Estimates, from a fitted model

ML-estimated forbidden gap [eV]:
Pb$_{0.7}$Eu$_{0.3}$Se = 0.81
Sb2Se2.67S0.33 = 1.18
GaScBa$_2$Te$_5$ = 0.98
SnAgGaS$_4$ = 2.35
VSrNO$_2$ = 1.78
Zn$_2$K$_2$GeO$_4$ = 3.68
EuSb1.25Ga0.75S4 = 1.69
Pd$_{0.95}$Pt$_{0.05}$S = 0.91